Properties predicted by machine learning.

When amorphous Si47Ir46Mg7 oxide is calculated with ML-r2SCAN+rVV10 (remark: a learned potential made the glass), the formation energy is -2.3 eV/atom.

We ran ML-HSE06 + SOC on the InAs–In0.375Al0.625As0.375Sb0.625 heterointerface, pseudomorphic on GaSb(001) (remark: this method failed a lab check) and found that its hole barrier from the first layer into the second is -0.2 eV.

We ran ML-r2SCAN+rVV10 on the (10-2) facet of Sr6SbP3 (P21/m) and found that its ionization potential is 2.8 eV.

We ran ML-r2SCAN on SmPd2Ga2 (P4/nmm) and found that its shear modulus is 22 GPa.

When Cr3Ga on GaN(0001) is calculated with ML-r2SCAN with HSE06 band edges (remark: this method failed a lab check), the electron barrier is 0.7 eV.

We ran ML-r2SCAN on the (111) facet of LaYO3 (Ibca) and found that its surface energy is 0.9 J/m².

We ran ML-r2SCAN+rVV10 with HSE06 band edges on Pb(110)/1L-MoTe2 (remark: this method failed a lab check) and found that its electron barrier is 0.4 eV.

We ran ML-r2SCAN+rVV10 on a-In0.94La0.06O1.5 (remark: a learned potential made the glass) and found that its density is 6.8 g/cm³.

When AgPSe3 (C2/m) is calculated with ML-r2SCAN, the hole mass is 1.0 m_e.

When Ba(SH)2 (Pm-3) is calculated with ML-r2SCAN+rVV10, the shear modulus is 10 GPa.

We ran ML-r2SCAN on Ti3O5(SO3) (P1) and found that its hole mass is 5 m_e.

When NiSnF6 (P-1) is calculated with ML-r2SCAN+U, the hole mass is 12 m_e.

When the (11-20) facet of Ta3V6WGe2 (P3m1) is calculated with ML-r2SCAN, the surface energy is 2.6 J/m².

We ran ML-HSE06 on the (101) facet of Ca2PdF8 (C2/m) (from the bulk band edges) and found that its ionization potential is 10.0 eV.

We ran ML-PBEsol+U on CuAl2O3(OH) (P2/c) (remark: without LO-TO splitting) and found that its highest zone-center phonon frequency is 2185 cm⁻¹.

When amorphous Si66La32Y2 oxide is calculated with ML-r2SCAN (remark: a learned potential made the glass), the formation energy is -3.2 eV/atom.

We ran ML-HSE06 on the (0001) facet of ZnCd4Se5 (R3m) (from the bulk band edges) and found that its ionization potential is 6.1 eV.

When FrCa2Zn2F9 (I41/a) is calculated with ML-r2SCAN, the hole mass is 9 m_e.

We ran ML-r2SCAN+rVV10 on a-Si0.64Hf0.36OxNy (N/(N+O) = 0.39) (remark: a learned potential made the glass) and found that its density is 5.3 g/cm³.

We ran ML-r2SCAN on the (11-20) surface of Fe6ON2 (P-31m) and found that its surface energy is 1.6 J/m².

We ran an ML model of a learned potential on a-As58Ge12Se14Te16 and found that its density is 4.8 g/cm³.

When a-As15Sb15Se11Si9Te50 is calculated with an ML model of a learned potential, the density is 5.1 g/cm³.

We ran ML-r2SCAN on Hf5Mn2NbZn4 (Fmm2) and found that its bulk modulus is 116 GPa.

When Zr4Si5Se (Cmcm) is calculated with ML-r2SCAN, the estimated band gap is 0.0 eV.